Machine-learning estimates, not calculations

compound  space group  system  theory  charge-conserving binding energy for In_Hf(-1) + Si_O(+2) → In_Hf–Si_O(+1) [eV]
monoclinic HfO2  P21/c  In_Hf-Si_O complex  surrogate HSE06  1.3